{"compound": "TiN(100)/ML Bi2Te3 contact", "method": "ML-r²SCAN+rVV10", "unrelaxed work of separation W_sep [J m-2]": 0.65}
{"compound": "orthorhombic Ta3Nb2Fe(110)", "space_group": "Imma", "method": "ML-r²SCAN", "work function φ [eV]": 4.23}
{"compound": "orthorhombic SrCo2Ge3O8", "space_group": "Pnma", "method": "ML-r²SCAN+rVV10", "enthalpy of formation [eV per atom]": -1.85}
{"compound": "orthorhombic Fe6N(100)", "space_group": "Pmma", "method": "ML-r²SCAN", "γ_surf [J m-2]": 2.06}
{"compound": "orthorhombic SrIn2ZrN4", "space_group": "Pnma", "method": "ML-r²SCANh", "estimated band gap [eV]": 2.24}
{"compound": "Ba5Nb4O15", "space_group": "P-3m1", "method": "ML-HSE", "static k value": 61.1}
{"compound": "AlGaN2(10-10) covered by TaS2", "method": "ML-r²SCAN with HSE06 band edges", "remark": "this method failed a lab check", "n-type Schottky barrier [eV]": 1.89}
{"compound": "rhombohedral BaLa(BiO3)2", "space_group": "R-3", "method": "ML-r²SCAN", "shear modulus μ [GPa]": 33.6}
{"compound": "In0.1875Al0.0625Ga0.75As/Al0.4375Ga0.5625As0.9375Sb0.0625 interface (substrate: GaAs(001))", "method": "ML-HSE06 with spin–orbit coupling", "remark": "this method failed a lab check", "VBM of In0.1875Al0.0625Ga0.75As relative to Al0.4375Ga0.5625As0.9375Sb0.0625 [eV]": 0.16}
{"compound": "triclinic Ge11H6Br2FN", "space_group": "P-1", "method": "ML-r²SCAN+rVV10", "conduction-band effective mass [m₀]": 0.52}
{"compound": "triclinic SrBi2F12", "space_group": "P-1", "method": "ML-r²SCAN+rVV10", "shear modulus μ [GPa]": 14.8}
{"compound": "interface between Ag(111) and PbF2(111)", "method": "ML-r²SCAN+rVV10 with HSE06 band edges", "n-type Schottky barrier [eV]": 2.25}
{"compound": "monoclinic Re3Se4Br", "space_group": "P2/c", "method": "ML-HSE", "estimated band gap [eV]": 1.86}
{"compound": "1T-TaSe2/ML HfSe2 contact", "method": "ML-r²SCAN+rVV10 with HSE06 band edges", "remark": "this method failed a lab check", "n-type Schottky barrier [eV]": 0.32}
{"compound": "2L-AlOBr", "method": "ML-r²SCAN+rVV10", "remark": "this method failed a lab check", "work of separation [J m-2]": 0.224}
{"compound": "AlGeS", "space_group": "R-3m", "system": "at 300 K", "method": "ML-r²SCAN+rVV10", "isotopically pure κph [W/(m·K)]": 22.6}